LaY4Sc2 [P1] by ML-r²SCAN -> reflectivity at 450 nm 56.7 %
LaYZnPd [F-43m] by ML-r²SCAN -> reflectivity at 450 nm 43.3 %
Sc-Ga-Pd compound Sc$_{2}$GaPd$_{16}$ [P3m1, #156] by ML-r²SCAN -> reflectivity at 450 nm 55.9 %
Ag2Ga3Si [P-4m2] by ML-r²SCAN -> reflectivity at 450 nm 72.1 %
Ga-Au compound Ga$_{4}$Au$_{3}$ [R-3m, #166] by ML-r²SCAN -> reflectivity at 450 nm 73.0 %
Au4Mg5 [C2/m] by ML-r²SCAN -> reflectivity at 450 nm 77.1 %
La-Pd-Al compound La$_{3}$Pd$_{2}$Al$_{3}$ [C2/m, #12] by ML-r²SCAN -> reflectivity at 450 nm 52.5 %
V-Ru-Rh-Ir compound VRu$_{2}$Rh$_{8}$Ir [I4/mmm, #139] by ML-r²SCAN -> reflectivity at 450 nm 76.8 %
ytterbium nickel silicide YbNi$_{9}$Si$_{2}$ [I4$_{1}$/amd, #141] by ML-r²SCAN -> reflectivity at 450 nm 59.2 %
calcium scandium phosphide CaScP [Cmmm, #65] by ML-r²SCAN -> reflectivity at 450 nm 30.4 %
Ti$_{2}$V$_{6}$B$_{6}$W [Immm, #71] by ML-r²SCAN -> reflectivity at 450 nm 51.7 %
Mo3NiGeN [P213] by ML-r²SCAN -> reflectivity at 450 nm 56.4 %
Y-Cr-Fe compound YCr$_{3}$Fe [Pm-3m, #221] by ML-r²SCAN -> reflectivity at 450 nm 49.9 %
yttrium titanium palladium germanide Y$_{2}$TiPd$_{3}$Ge$_{4}$ [P-4m2, #115] by ML-r²SCAN -> reflectivity at 450 nm 47.7 %
Zr-Co-Ga compound ZrCo$_{2}$Ga$_{3}$ [P6/mmm, #191] by ML-r²SCAN -> reflectivity at 450 nm 43.8 %
TaNi4P2 [P42/mnm] by ML-r²SCAN -> reflectivity at 450 nm 44.8 %
Ca-Nb-Rh compound CaNb$_{2}$Rh$_{3}$ [P4/mmm, #123] by ML-r²SCAN -> reflectivity at 450 nm 50.4 %
Sc-Zn-Al compound ScZn$_{2}$Al$_{2}$ [I4/mmm, #139] by ML-r²SCAN -> reflectivity at 450 nm 57.2 %
Mg-Au-Cu compound Mg$_{2}$AuCu [Fm-3m, #225] by ML-r²SCAN -> reflectivity at 450 nm 85.3 %
Pd6Pt5Ga [Immm] by ML-r²SCAN -> reflectivity at 450 nm 65.6 %
Ni-Pd-Au compound Ni$_{6}$Pd$_{5}$Au$_{10}$ [P4/nmm, #129] by ML-r²SCAN -> reflectivity at 450 nm 55.8 %
rhodium tin antimonide Rh$_{2}$SnSb [Pmn2$_{1}$, #31] by ML-r²SCAN -> reflectivity at 450 nm 47.8 %
L21 Ni$_{2}$FeSn by ML-r²SCAN -> reflectivity at 450 nm 46.5 %
Nb$_{8}$Ga$_{7}$Ag$_{8}$Ge$_{8}$Sb [Cm, #8] by ML-r²SCAN -> reflectivity at 450 nm 51.0 %